Neural-network predictions for materials that may not exist (not calculations)

ordered Zr0.125Ti0.875AlNi in No. 107
functional: ML-r2SCAN
elastic constant C13: 112 GPa